Machine-learning estimates, not calculations

zinc-blende CdTe, Br interstitial [-1]; ML-r2SCAN; migration barrier 0.81 eV
fluorite CaF2, Sr substituting for Ca paired with a Na_i interstitial; estimated HSE06; binding energy (positive if they attract) (Sr_Ca(0) + Na_i(+1) → Sr_Ca–Na_i(+1)) 0.13 eV